Surrogate-model predictions

Pm-3m VTc(110) on Pmc21 ScAlN2(010) [wurtzite (10-10)] by ML-r²SCAN+rVV10 (remark: this method failed a lab check: work of separation) => work of separation 2.69 J/m^2
cubic ScPt(110)/chalcopyrite magnesium germanium arsenide (110) by ML-r²SCAN+rVV10 (remark: this method failed a lab check: work of separation) => work of separation 1.85 J/m^2
cerium(001)/Sr-terminated strontium stannate (010) (orthorhombic perovskite type) stack by ML-r²SCAN+rVV10 (remark: this method failed a lab check: a work of adhesion's change between two substrates) => work of separation 1.53 J/m^2
monoclinic Pt6Si5(001)/cubic neodymium monoselenide (100) by ML-r²SCAN+rVV10 => work of separation 2.09 J/m^2